# Properties predicted by machine learning for possibly hypothetical materials (not simulated directly)

With ML-r²SCAN, we obtain for largely disordered MgRu in contact with a-Al2O3, with 2 O/nm² at the interface (remark: a learned potential made the glass) an unrelaxed W_sep of 3.61 J/m^2.
With ML-r²SCAN, we obtain for crystalline Ta3MoC4 in contact with a-Al2O3, with 7 O/nm² at the interface (remark: a learned potential made the glass) an unrelaxed W_sep of 1.75 J/m^2.
With ML-r²SCAN, we obtain for crystalline Hf3Al in contact with a-ZrO2 (remark: a learned potential made the glass) an unrelaxed W_sep of 4.38 J/m^2.
With ML-r²SCAN, we obtain for crystalline Ti3TcN4 in contact with a-Al2O3 (remark: a learned potential made the glass) an unrelaxed W_sep of 1.29 J/m^2.
Calculations on Ga3Y on amorphous ZrO2 with ML-r²SCAN (remark: a learned potential made the glass) yield an unrelaxed W_sep of 1.94 J/m^2.
Calculations on Ba3Au in contact with a-Al2O3 with ML-r²SCAN (remark: a learned potential made the glass) yield an unrelaxed W_sep of 2.14 J/m^2.
With ML-r²SCAN, we obtain for crystalline NbAlN2 in contact with a-HfO2 (remark: a learned potential made the glass) an unrelaxed W_sep of 2.95 J/m^2.
With ML-r²SCAN, we obtain for CrW in contact with a-Al2O3 (remark: a learned potential made the glass) an unrelaxed W_sep of 2.53 J/m^2.
With ML-r²SCAN, we obtain for RhTi in contact with a-SiO2 (remark: a learned potential made the glass) an unrelaxed W_sep of 1.93 J/m^2.
Calculations on Tl3W on amorphous ZrO2 with ML-r²SCAN (remark: a learned potential made the glass) yield an unrelaxed W_sep of 0.44 J/m^2.
Calculations on Ca3Mn on amorphous Al2O3 with ML-r²SCAN (remark: a learned potential made the glass) yield an unrelaxed W_sep of 2.78 J/m^2.
Calculations on Y3Au in contact with a-Al2O3 with ML-r²SCAN (remark: a learned potential made the glass) yield an unrelaxed W_sep of 3.66 J/m^2.